Crystal  Space group  Functional  Predicted band gap [eV]
SrAg$_{7}$FeV$_{7}$F$_{48}$  C2/m, monoclinic  ML-HSE06  0.45
ReGe$_{2}$OsPb$_{2}$O$_{12}$  P$\bar{3}$m1, trigonal  ML-HSE06  1.22
gallium rhodium sulfide GaRhS$_{3}$  R3c, rhombohedral  ML-DD-r²SCANH with spin-orbit coupling  1.47
potassium iron sulfide K$_{5}$Fe$_{8}$S$_{10}$  I4/m, tetragonal  ML-HSE06  1.46
Rb4B6Sb11  R3  ML-HSE06  1.27
CsK7F16  P21  ML-HSE06  3.24
NaLi$_{3}$TiMo$_{2}$S$_{12}$  C2, monoclinic  ML-HSE06  2.10
magnesium beryllium oxide Mg$_{4}$BeO$_{5}$  P3m1, trigonal  ML-HSE06  4.78
calcium chromium fluoride Ca$_{2}$CrF$_{6}$  P2$_{1}$/c, monoclinic  ML-GW (G0W0@r²SCAN)  5.47
Bi$_{2}$OS$_{2}$  C2/m, monoclinic  ML-GW (G0W0@r²SCAN)  2.13
In$_{6}$Hg$_{12}$Te$_{13}$Se$_{7}$  Imm2, orthorhombic  ML-HSE06  0.42
Ge2PSe2  P63/m  ML-HSE06  0.69